Estimates, from a fitted model

ML-estimated shear modulus [GPa]
Ti₂LaC₀.₁N₀.₉ 54
Fe₃Ga₂Si₃O₁₂ 82
Co₂Al₂La 51
B6Au 124
InMg₃Na₆F₁₅ 29.1
NiNd₈S₃O₁₀ 57
P₂F₆ 3.73
Zn₆MnTb₂ (#225) 44.2